Estimates from a network trained on simulations

ML-r2SCAN+rVV10 run on La₈Ge₃AsS₄ in Cmce, #64 finished: plasma frequency = 2.51 eV
ML-DFT (r2SCAN) run on Sc₃NbB₄ in Pm, #6 finished: plasma frequency = 3.23 eV
ML-DFT (r2SCAN) run on Zr₂FeIr₉ in P4/mmm, #123 finished: plasma frequency = 4.42 eV
ML-DFT (r2SCAN) run on ZnCoAs₄Ir₂ in I4̄m2, #119 finished: plasma frequency = 3.30 eV
ML-DFT (r2SCAN) run on HfMgTa₃ZnN₆ in Cm, #8 finished: plasma frequency = 3.34 eV
ML-DFT (r2SCAN) run on Au₂Sc₇Ga₁₂ in P6̄, #174 finished: plasma frequency = 2.70 eV
ML-DFT (r2SCAN) run on ZrNbGa₄ in C2/m, #12 finished: plasma frequency = 4.32 eV
ML-r2SCAN, from the Fermi surface run on WCoSn in F4̄3m, #216 finished: mean plasma frequency = 3.12 eV
ML-DFT (r2SCAN) run on YNi₅Te₃ in Pnma, #62 finished: plasma frequency = 2.12 eV
ML-DFT (r2SCAN) run on Y₄SnSeO₂ in C2, #5 finished: plasma frequency = 2.18 eV
ML-DFT (r2SCAN) run on IrPt5Zn6 in P2/m finished: plasma frequency = 6.55 eV
ML-DFT (r2SCAN) run on Rb2Al5Cu5 in Pmmm finished: plasma energy in r2SCAN = 4.32 eV
ML-DFT (r2SCAN) run on Ca₅Mg₅Zn₇Pd₇ in C2/m, #12 finished: plasma frequency = 4.29 eV
ML-r2SCAN+rVV10 run on Ba₆PtP₂ in C2/m, #12 finished: plasma frequency = 1.46 eV
ML-r2SCAN+rVV10, from the Fermi surface run on Sn₂Ge in Cmcm, #63 finished: mean plasma frequency = 4.40 eV
ML-DFT (r2SCAN) run on BaAu₂BiP in R3m, #160 finished: plasma frequency = 3.39 eV